Estimates from a network trained on simulations for real and hypothetical materials

formula	symmetry	method	E_surf [J m⁻²]
LiZnSb (331)	F-43m, No. 216	ML-r2SCAN	0.55